Estimates, from a fitted model

compound | ML-estimated ε_∞
EuH3, 6.8
AlGe9Sb13, 21.4
Tb2SSe2, 7.3
Ba3Zr2V2Pt2O16, 4.32
In1.2Bi0.8O3, 4.89
ZnRh2Pb3O9 [Pm-3m], 8.9
NiS1.43Se0.57, 11.2
TiTe3F16, 2.56